Calculated results with some random noise added

## hexagonal BN [P6$_{3}$/mmc], migration of the F$_\text{N}$–v$_\text{N}$ pair, q=+3
approximate r²SCAN results
remark: r2SCAN's barrier changed by -0.39 eV from the smaller supercell to the larger, so it may not be converged in the cell's size; The guest and the vacancy have formal charges of one sign, so they may repel, and be kept together only by the definition; At the highest saddle the closed shell isn't the lowest electronic state
barrier to long-range migration in three dimensions: 4.41 eV

## diamond cubic Si, Au–Na defect pair (Au$_\text{Si}$–Na$_\text{i}$)
approximate HSE results
association energy (Au$_\text{Si}^{-}$ + Na$_\text{i}^{+}$ + 2 e⁻ ⇌ (Au$_\text{Si}$-Na$_\text{i}$)$^{2-}$, > 0 is attractive): 0.99 eV

## β-Si$_{3}$N$_{4}$, P–P defect pair (P$_\text{Si}$–P$_\text{Si}$)
approximate HSE results
ε(0/2+) − E$_{v}$: 2.3 eV

## ZB GaAs, Mg–N defect pair (Mg$_\text{Ga}$–N$_\text{As}$)
approximate HSE results
association energy (neutral defects, > 0 is attractive): 1.01 eV

## MgO [Fm-3m], Ag migration by the interstitial mechanism, rock-salt, charge +1
approximate HSE results
barrier to long-range migration in three dimensions: 0.18 eV

## monoclinic HfO$_{2}$, Ba–C defect pair (Ba$_\text{Hf}$–C$_\text{O}$)
approximate HSE results
association energy (Ba$_\text{Hf}^{2-}$ + C$_\text{O}^{2-}$ ⇌ (Ba$_\text{Hf}$-C$_\text{O}$)$^{4-}$, > 0 is attractive): -1.64 eV

## cubic Y2O3 [Ia-3], Ge on Y's site next to N on O's site
approximate HSE results
association energy (Ge$_\text{Y}^{+}$ + N$_\text{O}^{2+}$ ⇌ (Ge$_\text{Y}$-N$_\text{O}$)$^{3+}$, > 0 is attractive): 1.46 eV

## 4H-SiC, Ga–Ge defect pair (Ga$_\text{Si}$–Ge$_\text{Si}$)
approximate HSE results
association energy (p-type limit, E$_{F}$ = E$_{v}$, > 0 is attractive): 0.06 eV